Machine-learning estimates, not calculations

Q: What does estimated r²SCAN+rVV10 give for tetragonal CdSnP2(110) on top of cubic Li2S(110)?
A: The work of separation is 1.08 J/m².

Task: estimate the estimated r²SCAN+rVV10 result for F-43m AlAs(110) on P-3m1 Sm2O2Se(01-11).
Answer: work of separation 0.9 J/m²